Calculated results with some random noise added

- c-Si, In on Si's site next to interstitial Fe: approximate HSE06 pair binding energy (In_Si(-1) + Fe_i(+1) → In_Si–Fe_i(0)) 0.45 eV